Output of a DFT surrogate for possibly hypothetical materials:

| formula | space group | case | method | remark | result |
|---|---|---|---|---|---|
| Rb2CS3(001) | No. 15 | from the bulk band edges | ML-r²SCAN+rVV10 | - | ionisation energy 4.49 eV |
| Tl3AtBr2 | No. 71 | - | ML-r²SCAN+rVV10 | - | average electron effective mass 0.30 m_0 |
| glassy Hf0.68Al0.22Si0.1OxNy (N/(N+O) = 0.2) | - | - | ML-r²SCAN+rVV10 | a learned potential made the glass | modulus of elasticity in tension 154 GPa |
| NbZn3 on diamond(001) | - | - | ML-DFT (r2SCAN) | - | interface energy per unit area 4.17 J/m^2 |